{"compound": "rhombohedral NbV15Si8O56", "space_group": "R3", "method": "ML-DFT-r2SCAN", "compression modulus [GPa]": 57}
{"compound": "orthorhombic Al2TaVN4", "space_group": "Pmmn", "method": "ML-DFT-r2SCAN", "compression modulus [GPa]": 300}
{"compound": "Al4InWSe10", "space_group": "Pmn21", "method": "ML-r2SCAN+rVV10", "compression modulus [GPa]": 27.2}
{"compound": "tetragonal ZrPt2", "space_group": "I41/amd", "method": "ML-DFT-r2SCAN", "compression modulus [GPa]": 207}